Neural-network predictions for possibly hypothetical materials

We ran ML-DFT-r2SCAN on CoZnOS (space group Cmc21) (at 300 K) and found that its lattice thermal conductivity without isotope scattering is 15 W m-1 K-1.
We ran ML-DFT-r2SCAN on B2MnGeN (space group I4/mcm) and found that its bulk modulus B is 144 GPa.
When the V_Cr defect in AlCrS₄Zn (space group P3m1) is calculated with ML-DFT-HSE06 (remark: further charges may be stable), the (0/-) CTL above the VBM is 0.9 eV.
We ran ML-r2SCAN+rVV10 on AgMg(110) on LaInO3(010) (orthorhombic perovskite structure) (remark: this method failed a lab check) and found that its W_sep is 2.3 J/m^2.
When W vacancy (V_W) diffusion in CuW₇ (space group Im-3m) (path: the easiest) is calculated with ML-r2SCAN on a learned potential's paths, the E_mig is 2.0 eV.
We ran ML-r2SCAN with HSE06 band edges on the Eu_Ca defect in Ca₂MgO₃ (space group P-3m1) (at the chemical potential limit most favorable to the defect) (remark: further charges may be stable) and found that its formation energy (E_F = E_g/2) is 0.1 eV.
When a-SiO₂/a-HfO₂ (oxide layer: 50% La + 50% Nb) is calculated with ML-DFT-r2SCAN (remark: a learned potential made the glass; this method failed a lab check; the HfO2 is largely crystalline), the ΔV_th is -0.37 V.
When Br₆Na₂Rb₃Tl (space group C2/m) is calculated with ML-r2SCAN+rVV10, the hole eff. mass is 3 m0.